Surrogate-model predictions

ML-estimated HSE06 gives the Na_Ga-Be_i pair in wurtzite GaN (P63mc) (remark: shallow levels aren't counted) a location of ε(+1/0) above the valence band edge of 0.41 eV.
surrogate HSE06 predicts that Fe on the Al sublattice paired with Zn substituting for Al at nearest-neighbour distance in α-Al2O3 (R-3c) (remark: shallow levels aren't counted) has a (+1/0) level measured from the valence band maximum of 0.95 eV.
ML-estimated HSE06 gives the Cu_i-Li_i complex in monoclinic HfO2 (remark: shallow levels aren't counted) a +3/+2 ionization level above the VBM of 2.11 eV.
estimated HSE06 predicts that the Ge_Si-I_Si complex in 3C-SiC (F-43m) (remark: shallow levels aren't counted) has a transition level above valence band (+1/0) of 2.21 eV.